Estimates, from a fitted model

Columns: ML-estimated bulk modulus [gigapascals]; ML-estimated thermal conductivity [W/(m K)]; ML-estimated nanoindentation hardness [GPa]
Ti<sub>2</sub>AlC<sub>0.09</sub>N<sub>0.91</sub> | 171, 29.4, 4.09
Na<sub>6</sub>CuGe<sub>4</sub>O<sub>12</sub> | 60, 2.92, 3.99
Sn<sub>0.4</sub>Ge<sub>0.6</sub> | 63, 8.9, 4.44
La<sub>2</sub>Co<sub>4</sub>O<sub>9</sub> | 147, 4.06, 8.9
CuAu<sub>2</sub> | 166, 218, 1.83
Y3AlC | 86, 3.49, 5.9
CeSn2 | 59, 10.6, 2.02
Rb3NiGe2I9 | 13.2, 0.336, 0.97
Ca<sub>3</sub>FeHO<sub>4</sub> | 82, 2.63, 5.7
Ba<sub>6</sub>Hf<sub>2</sub>ScF<sub>23</sub> | 55, 1.56, 2.35
MgK<sub>2</sub>Ge<sub>2</sub>O<sub>6</sub> | 66, 2.62, 5.1
scandium monobromide (ScBr) | 34.2, 2.31, 2.04
ZrMnTe | 72, 6.8, 4.47
Al<sub>2</sub>CaGd<sub>2</sub>O<sub>7</sub> | 179, 2.97, 12.1
HfZrMnNb | 126, 13.7, 4.94
Fe0.75Ni0.25C2O2 (Pn-3m) | 47.1, 4.92, 4.76
GeBi<sub>2</sub>Se<sub>4</sub> | 44.0, 0.76, 0.94
tetragonal Sr<sub>2</sub>CaTl<sub>2</sub>(CuO<sub>4</sub>)<sub>2</sub> (I4/mmm, tetragonal) | 118, 1.92, 5.0
tin ditelluride (SnTe<sub>2</sub>) | 29.0, 1.66, 0.92
CrGe2 | 118, 3.87, 4.87
dihydrogen selenide (H<sub>2</sub>Se) | 7.9, 4.19, 0.82
Nd2Co2SiTeO6 | 105, 2.14, 7.4
I4Ru | 14.9, 1.08, 1.17
NaMgAg<sub>3</sub>Pt<sub>3</sub>F<sub>18</sub> | 39.2, 0.86, 2.48